## junction between KₓNa₁₋ₓNbO₃ (x = 0.5) and PbSnₓTi₁₋ₓO₃ (x = 0.5) (substrate: LSAT(001))
an ML model of a dielectric-dependent hybrid + SOC results
remark: this method failed a lab check
electron barrier from the first layer into the second: 0.94 eV

## junction between LaₓBi₁₋ₓScO₃ (x = 0.5) and PbHfₓTi₁₋ₓO₃ (x = 0.5) (substrate: BaTi₀.₂₅Ge₀.₇₅O₃(001))
an ML model of a dielectric-dependent hybrid + SOC results
remark: this method failed a lab check
electron barrier from the first layer into the second: -0.59 eV

## β-Al0.75Ga1.25O3/β-Al1.5In0.25Ga0.25O3 on β-AlIn0.5Ga0.5O3(010)
an ML model of a dielectric-dependent hybrid + SOC results
remark: this method failed a lab check
electron barrier from the first layer into the second: 0.21 eV

## junction between KNbO₃ and PbSnO₃ (substrate: KTa₀.₅Sb₀.₅O₃(001))
an ML model of a dielectric-dependent hybrid + SOC results
remark: this method failed a lab check
electron barrier from the first layer into the second: 0.63 eV

## junction between β-(InₓGa₁₋ₓ)₂O₃ (x = 0.125) and β-Al₀.₂₅In₀.₅Ga₁.₂₅O₃ (substrate: β-AlGaO₃(−201))
an ML model of a dielectric-dependent hybrid + SOC results
remark: this method failed a lab check
electron barrier from the first layer into the second: -0.04 eV

## junction between β-(AlₓGa₁₋ₓ)₂O₃ (x = 0.625) and β-Al₁.₂₅In₀.₂₅Ga₀.₅O₃ (substrate: β-Al₁.₅Ga₀.₅O₃(010))
an ML model of a dielectric-dependent hybrid + SOC results
remark: this method failed a lab check
electron barrier from the first layer into the second: -0.69 eV

## La0.5Bi0.5Al0.5Sc0.5O3/SrGeO3 on AgTaO3(001)
an ML model of a dielectric-dependent hybrid + SOC results
remark: this method failed a lab check
electron barrier from the first layer into the second: -2.30 eV

## SrSn0.25Ti0.75O3/CaHfO3 on SrTiO3(001)
an ML model of a dielectric-dependent hybrid + SOC results
remark: this method failed a lab check
electron barrier from the first layer into the second: 2.64 eV

## KNbO3/LaSc0.75Lu0.25O3 on CaHfO3(001)
an ML model of a dielectric-dependent hybrid + SOC results
remark: this method failed a lab check
electron barrier from the first layer into the second: 3.45 eV

## junction between BaₓSr₁₋ₓHfO₃ (x = 0.5) and La₀.₅Bi₀.₅In₀.₅Y₀.₅O₃ (substrate: LaYO₃(001))
an ML model of a dielectric-dependent hybrid + SOC results
remark: this method failed a lab check
electron barrier from the first layer into the second: -0.83 eV

## junction between KNbN₃ and KNbO₃ (substrate: BaSn₀.₅Ti₀.₅O₃(001))
an ML model of a dielectric-dependent hybrid + SOC results
remark: this method failed a lab check
electron barrier from the first layer into the second: -0.06 eV

## β-In0.25Ga1.75O3/β-AlIn0.5Ga0.5O3 on β-Al0.25Ga1.75O3(001)
an ML model of a dielectric-dependent hybrid + SOC results
remark: this method failed a lab check
electron barrier from the first layer into the second: 0.27 eV

## junction between KNbO₃ and BaSnₓTi₁₋ₓO₃ (x = 0.5) (substrate: SrGeO₃(001))
an ML model of a dielectric-dependent hybrid + SOC results
remark: this method failed a lab check
electron barrier from the first layer into the second: 2.02 eV

## junction between NaSbO₃ and LaAlₓY₁₋ₓO₃ (x = 0.75) (substrate: SrHf₀.₂₅Ti₀.₇₅O₃(001))
an ML model of a dielectric-dependent hybrid + SOC results
remark: this method failed a lab check
electron barrier from the first layer into the second: 3.83 eV

## junction between SrZrₓSn₁₋ₓO₃ (x = 0.75) and BaSnO₃ (substrate: SrTiO₃(001))
an ML model of a dielectric-dependent hybrid + SOC results
remark: this method failed a lab check
electron barrier from the first layer into the second: -2.86 eV

## junction between β-AlₓIn₁₋ₓGaO₃ (x = 0.75) and β-AlGaO₃ (substrate: β-Al₀.₂₅Ga₁.₇₅O₃(−201))
an ML model of a dielectric-dependent hybrid + SOC results
remark: this method failed a lab check
electron barrier from the first layer into the second: 0.33 eV